All results below come from a machine-learned surrogate that estimates what the named method would give; none is a calculation or measurement. Some random noise has been added.

What does ML-HSE06 give for the interstitial-to-cluster binding energy of the Ti_i defect trapped by a vacancy whose nearest neighbours include three Ga in Si (remark: all defects neutral)? 1.6 eV.
The ML-HSE06 result for the interstitial-to-cluster binding energy of the Ti interstitial trapped by a monovacancy with one C substituted in its first shell in silicon (remark: all defects neutral) is 3.64 eV.
The ML-HSE06 data give the defect binding energy (pair and separate parts all uncharged, positive means bound) for a defect pair in Ge (Fd-3m) with an interstitial F atom next to a single vanadium interstitial as 1.76 eV.
As for SiGe containing Ru at an interstitial site and one Sr atom in place of a host Ge atom as nearest neighbours, the pairing energy (isolated neutral defects minus neutral pair, positive if bound) with ML-HSE06 comes out at 2.6 eV.
With the ML-HSE06 functional, the binding energy (cost of moving the two defects far apart, all species neutral) for the 1NN complex of Ag on the Ge sublattice with a single Al interstitial in SiGe (F-43m) works out to 3.4 eV.
Entry for Al on a host lattice site directly beside La on a host lattice site in Si: ML-HSE06 complex binding energy (sum of the two neutral formation energies minus that of the neutral pair) = about 1.1 eV.
